Neural-network predictions for possibly hypothetical materials.

ML-r2SCAN with HSE06 band edges run on CaZrV2O8 in I-4m2, Nb on Zr's site, in the growth that favours it most (remark: further charges may be stable) finished: formation energy with Fermi level in mid gap = 0.4 eV
ML-r2SCAN with HSE06 band edges run on Zr3HfFr8F24 in #189, francium self-interstitial, at the chemical potential limit most favorable to the defect (remark: further charges may be stable) finished: formation energy with Fermi level in mid gap = -0.8 eV
an ML model of the study of a defect (r2SCAN+rVV10, against HSE06's band edges) run on mercuric sulfide in #154, palladium on the sulfur site (remark: further charges may be stable) finished: defect's formation energy in mid-gap, under the growth that favours it = 1.4 eV
ML-r2SCAN with HSE06 band edges run on ReSr2LiN4 in #11, manganese on the lithium site, at the chemical potential limit most favorable to the defect (remark: further charges may be stable) finished: formation energy with Fermi level in mid gap = -0.5 eV
ML-r2SCAN with HSE06 band edges run on Ba10Zr4TiS20 in I4/m, N on S's site, in the growth that favours it most (remark: further charges may be stable) finished: formation energy with Fermi level in mid gap = 2.2 eV
ML-r2SCAN+rVV10 with HSE06 band edges run on Zn7Tl2Te4S4 in #43, tellurium self-interstitial, at the chemical potential limit most favorable to the defect (remark: further charges may be stable) finished: formation energy with Fermi level in mid gap = 1.9 eV
ML-r2SCAN with HSE06 band edges run on MgSiAs2 in I-42d, Ni on Mg's site, in the growth that favours it most (remark: further charges may be stable) finished: formation energy with Fermi level in mid gap = 1.3 eV
ML-r2SCAN+rVV10 with HSE06 band edges run on InSe in P63/mmc, Cl on Se's site, in the growth that favours it most (remark: further charges may be stable) finished: formation energy with Fermi level in mid gap = 0.6 eV
ML-r2SCAN with HSE06 band edges run on HgCu2SiTe2S2 in #5, chromium on the silicon site, at the chemical potential limit most favorable to the defect (remark: further charges may be stable) finished: formation energy with Fermi level in mid gap = 1.2 eV
an ML model of the study of a defect (r2SCAN, against HSE06's band edges) run on BaLi2Se2 in #164, carbon interstitial (remark: further charges may be stable) finished: defect's formation energy in mid-gap, under the growth that favours it = 4.4 eV
an ML model of the study of a defect (r2SCAN+rVV10, against HSE06's band edges, with one trapped carrier's self-interaction removed) run on V2O5 in P21/m, Mo on V's site (remark: further charges may be stable) finished: defect's formation energy in mid-gap, under the growth that favours it = -1.1 eV
ML-r2SCAN with HSE06 band edges run on Sr2SeF2 in I4/mmm, interstitial Sr, in the growth that favours it most (remark: further charges may be stable) finished: formation energy with Fermi level in mid gap = 3.9 eV
ML-r2SCAN with HSE06 band edges run on foordite (tin niobate), nitrogen on the oxygen site, at the chemical potential limit most favorable to the defect (remark: further charges may be stable) finished: formation energy with Fermi level in mid gap = 1.7 eV
ML-r2SCAN with HSE06 band edges run on CdAl10O16 in R3m, V on Cd's site, in the growth that favours it most (remark: further charges may be stable) finished: formation energy with Fermi level in mid gap = -0.6 eV
ML-r2SCAN+rVV10 with HSE06 band edges run on InGa2As3 in #119, oxygen on the arsenic site, at the chemical potential limit most favorable to the defect (remark: further charges may be stable) finished: formation energy with Fermi level in mid gap = 1.9 eV
ML-r2SCAN with HSE06 band edges run on Zn2BaN2 in #141, vacancy on the zinc sublattice, at the chemical potential limit most favorable to the defect (remark: further charges may be stable) finished: formation energy with Fermi level in mid gap = 2.7 eV